Surrogate-model predictions

ZnS [F-43m], Si migration by the vacancy mechanism, zinc-blende, on Zn's site, paired with a vacancy of Zn, charge 0 / estimated r2SCAN / migration enthalpy 2.1 eV
hexagonal La2O3, complex of an O vacancy and an extra, interstitial La atom / ML-HSE06 (remark: shallow levels aren't counted) / transition level above valence band (+3/+1) 4.18 eV
alpha-Al2O3 [R-3c], single C atom replacing Al in the first coordination shell of one F atom in an interstitial position / surrogate HSE06 / energy released by the reaction C_Al(-1) + F_i(-1) → C_Al–F_i(-2) 1.03 eV
GeO2 [P3121], B_i carrying total charge +1, α-quartz / ML-estimated r2SCAN / rate-limiting migration barrier 1.48 eV
wurtzite AlN, Sr on Al's site next to interstitial K / estimated HSE06 (remark: shallow levels aren't counted) / +1/0 ionization level above the VBM 0.86 eV
rutile SnO2, In on Sn's site next to Mg on Sn's site / ML-HSE06 (remark: shallow levels aren't counted) / ε(+1/0) above the valence band maximum 0.32 eV
orthorhombic Si2N2O, Nb(i) [0] / estimated r2SCAN / migration barrier 0.8 eV
MgO [Fm-3m], B interstitial [+1], rock-salt / surrogate r2SCAN / energy barrier for diffusion (excluding formation) 2.22 eV
β-Si3N4, single Cd atom replacing Si as a nearest neighbour of the P-on-Si substitution / ML-predicted HSE06 / binding energy associated with Cd_Si(-2) + P_Si(-3) → Cd_Si–P_Si(-5) -1.92 eV
Si-I, Cr atom at an interstitial site next to interstitial Si / estimated HSE06 (remark: shallow levels aren't counted) / thermodynamic +1/0 level above the valence band 0.42 eV
4H-SiC, nearest-neighbour configuration of substitutional Mg on the Si site and a single As atom replacing Si / estimated HSE06 (remark: shallow levels aren't counted) / thermodynamic +1/0 level above the valence band 0.31 eV
tetragonal SrTiO3, first-neighbour pair formed by Mn substituting for Sr and an extra Na atom between lattice sites / estimated HSE06 (remark: shallow levels aren't counted) / transition level above valence band (+3/+2) 0.67 eV
wurtzite ZnO, Mo_Zn-Sr_Zn complex / estimated HSE06 / complex binding energy with E_F at mid-gap 0.04 eV
α-quartz SiO2, Cu substituting for Si and the Nb_Si substitutional defect on neighbouring sites / estimated HSE06 / charge-conserving binding energy for Cu_Si(-2) + Nb_Si(0) → Cu_Si–Nb_Si(-2) 2.71 eV
HfO2, Co atom at an interstitial site with charge +1, polar orthorhombic / estimated HSE06 / migration barrier 2.13 eV
germanium, Ga on Ge's site next to Zn on Ge's site / ML-HSE06 (remark: shallow levels aren't counted) / -1/-2 ionization level above the VBM 0.27 eV
β-Ga2O3, W_Ga + V_Ga complex with charge 0 / ML-HSE06 / migration barrier 3.1 eV
cubic Y2O3, nearest-neighbour configuration of the Fe interstitial and Ca at a site normally held by Y / ML-estimated HSE06 / binding energy (positive if they attract) (Ca_Y(-1) + Fe_i(+1) → Ca_Y–Fe_i(0)) 0.51 eV
zinc-blende ZnSe, Y_Zn-Cr_i pair / ML-predicted HSE06 / binding energy associated with Y_Zn(+1) + Cr_i(+1) → Y_Zn–Cr_i(+2) -0.23 eV
diamond (C), complex of silicon at a carbon site and an extra, interstitial iron atom / ML-HSE06 (remark: shallow levels aren't counted) / position of the 0/-1 level above the VBM 4.51 eV
zinc-blende InP, Ga_In-V_In pair / surrogate HSE06 / binding energy of the complex formed via Ga_In(0) + v_In(-3) → Ga_In–v_In(-3) -0.02 eV
Hf0.5Zr0.5O2 in hafnia's polar orthorhombic form, with Hf and Zr in alternate (001) planes, Sc_Hf substitutional defect in the first coordination shell of Li substituting for Hf / estimated HSE06 (remark: shallow levels aren't counted) / E(-1/-2) − E_VBM 1.44 eV
monoclinic ZrO2 [P21/c], nearest-neighbor pair of an In_Zr substitution and a Ga_O substitution / ML-estimated HSE06 / binding energy (positive if they attract) (Ga_O(-1) + In_Zr(-1) → Ga_O–In_Zr(-2)) 0.31 eV
BeO [P63mc], Cl_O–V_O complex in charge state +3, wurtzite / ML-r2SCAN / migration barrier 2.67 eV